GaAs(001)/Nb₃Ge interface by ML-r2SCAN with HSE06 band edges (remark: this method failed a lab check) → p-type barrier height 0.6 eV
Rh₆ScSe₄ (No. 174) by ML-r2SCAN → imaginary dielectric function ε_2 (interband only) at 5 eV 7.4
In₃Co₄Sr₂ (No. 64) by ML-r2SCAN → 633 nm reflectance 56 %
tetragonal inverse spinel magnesium orthostannate, (001) surface plane by ML-r2SCAN → directionally averaged tensile surface stress 0.8 N/m
Cu₅Sc₁₀Hf₃La₁₈ (No. 71) by ML-r2SCAN → mass density 6.0 g cm⁻³
HfAuBiTe₄ (No. 31), 300 K by ML-r2SCAN+rVV10 → κ_ph 0.8 W/m-K
BaSrO2 (R-3m), interstitial Ag by ML-r2SCAN, against HSE06's band edges → trap depth of the deepest defect level, relative to the nearest band edge 0.7 eV
PtRu₃InTa₃₃Ca (No. 11) by ML-r2SCAN → 550 nm reflectance 55 %